These notes report only estimates from a machine-learned model of what the named methods would give, not calculations or measurements. Some random noise has been added.

For the interfacial work of separation (both surfaces relaxed, impurity retained by the one that binds it more strongly) of the NiAl(110)/Ti-terminated aluminium diboride-structured TiB2(0001) junction incorporating oxygen at an areal density of 5.7 nm^-2 (remark: not checked against measurements), estimated r²SCAN yields 1.5 J/m².
With exchange and correlation described by estimated r²SCAN+rVV10, the relaxed film-substrate work of separation for the interface between La(001) and A-type sesquioxide-structured La2O3(0001) containing 1/2 ML of carbon (remark: this method failed a lab check: a work of adhesion's change between two substrates) is about 1.27 J/m².
The relaxed interfacial work of separation obtained with estimated r²SCAN+rVV10 for the Au(111)/Sr-terminated cubic perovskite-structured SrVO3(001) stack with 3.4 atoms of nitrogen per square nanometre between the layers (remark: this method has passed no lab check, and failed one on pairs that react) is 1.4 J/m².
The entry for Ni(111) on rutile-structured RuO2(100) with nitrogen at a dose of 1.8e14 cm^-2 trapped beneath the film (remark: not checked against measurements) records the estimated r²SCAN film-substrate work of separation (including relaxation, with the impurity remaining on the surface where it is more stable) as 1.9 J/m².
The predicted relaxed work of separation (impurity left on the energetically preferred surface) for the Co(0001)/sinoite-structured Si2N2O(110) junction incorporating nitrogen at a coverage of 1/3 ML (remark: this method failed its lab check), using estimated r²SCAN+rVV10, is 1.4 J/m².
